Estimated by a model fitted to DFT

Compound & Symmetry & Case & Method & Result \\
\hline
wurtzite aluminium nitride & - & Al-site vacancy neighboring an Al-on-N antisite & ML-HSE06 & association energy (Al_N• + V_Al′′′ ⇌ (Al_N–V_Al)′′, positive = bound) 4.33 eV \\
zinc-blende InP & F-43m & Se on P's site next to interstitial C & ML-predicted HSE06 & association energy (Se_P• + C_i′ ⇌ (Se_P–C_i)×, positive = bound) 0.54 eV \\
monoclinic gallium sesquioxide & - & P replacing O neighboring Mg replacing Ga & surrogate HSE06 & association energy (Mg_Ga′ + P_O× ⇌ (Mg_Ga–P_O)′, positive = bound) -0.26 eV \\
monoclinic hafnium(IV) oxide & - & Ti replacing Hf neighboring As replacing O & ML-HSE06 & association energy (neutral pair from neutral constituents, positive = bound) 0.8 eV \\
ZrSiO4 & I41/amd & Ge on Zr's site next to In on Si's site & ML-predicted HSE06 & association energy (E_F at midgap, positive = bound) 0.47 eV \\
α-gallium mononitride & - & Nb replacing Ga neighboring a N-on-Ga antisite & ML-estimated HSE06 & association energy (neutral pair from neutral constituents, positive = bound) 1.84 eV \\
hexagonal lanthanum sesquioxide & - & Zr replacing La neighboring Ba replacing La & ML-HSE06 & association energy (Ba_La′ + Zr_La′ ⇌ (Ba_La–Zr_La)′′, positive = bound) 0.18 eV \\
diamond-cubic Ge & Fd-3m & Se on Ge's site next to interstitial F & ML-estimated HSE06 & association energy (E_F at midgap, positive = bound) 0.86 eV \\
cubic magnesium monoxide & Fm-3m & Sc replacing Mg neighboring Ge replacing Mg & ML-predicted HSE06 & association energy (E_F at the VBM, positive = bound) -0.77 eV \\
β-trisilicon tetranitride & - & Zr replacing Si neighboring Ge replacing Si & surrogate HSE06 & association energy (E_F at the CBM, positive = bound) -1.28 eV \\
orthorhombic disilicon dinitride oxide & Cmc21 & P replacing Si neighboring La replacing Si & ML-estimated HSE06 & association energy (neutral pair from neutral constituents, positive = bound) 5.08 eV \\
diamond cubic Si & Fd-3m & Sc on Si's site next to Se on Si's site & estimated HSE06 & association energy (neutral pair from neutral constituents, positive = bound) 2.06 eV \\